Estimates, from a fitted model

For each compound: ML-estimated hardness [GPa]; ML-estimated highest phonon frequency [cm⁻¹]
monoclinic K2Ba3S4 (#13) is 1.04 250
TeS2 is 0.96 380
Zr3GeN is 11.2 490
VB12 is 33.1 1100
ZrC0.738N0.082 is 16.8 640
NdIr2Ge2 is 5.9 280
Hf0.3Zr0.7Co1.88Sn is 9.1 230
RbGa0.8C9.2 is 12.7 1700
rhombohedral Pd6Ge (#166) is 3.39 230
Li2Ca2CuNi2Sn3 is 3.38 310
SnP2 is 3.67 390
ordered Nd3GaSe0.5S6.5 is 3.93 390
Y3TaS7 is 3.93 420
RbGdSe3O8 is 2.52 850
WSe2O9 is 3.47 1100
orthorhombic CoOsO (#61) is 9.7 490